# Learned estimates of DFT results

Within ML-r²SCAN, Ti$_2$Ni$_3$(101) (No. 139) is found to have a surface formation energy of 2.43 J m-2.

Within ML-r2SCAN+U, Ba$_2$CaV$_2$Si$_4$O$_{14}$ (No. 1) is found to have a conduction-band effective mass of 25.6 m₀.

Within ML-r2SCAN+rVV10, HgCd2BeTe4 (P21) is found to have a formation energy per atom of -0.40 eV/atom.

amorphous Zr45Sr33Al17La5 oxynitride with 22% N was studied in ML-r²SCAN (remark: a learned potential made the glass), where its ε(0) equals 17.3.

Sn$_4$Se$_7$ (No. 5) was studied in ML-HSE, where its estimated energy gap equals 0.87 eV.

Ta$_2$RuO$_6$ (No. 8) was studied in ML-r²SCAN, where its K$_0$ equals 218 GPa.

Within ML-r2SCAN with HSE06 band edges, interstitial H in C23H14N2 (P21) (remark: further charges may be stable) is found to have a transition level ε(+/0) measured from the VBM of 1.14 eV.

the NaTaO$_3$/PbTi$_{0.5}$Ge$_{0.5}$O$_3$ heterojunction, coherently strained to (001)-oriented PbHfO$_3$ was studied in an ML model of a dielectric-dependent hybrid + spin-orbit coupling (remark: this method failed a lab check), where its E$_v$(NaTaO$_3$) - E$_v$(PbTi$_{0.5}$Ge$_{0.5}$O$_3$) equals -0.77 eV.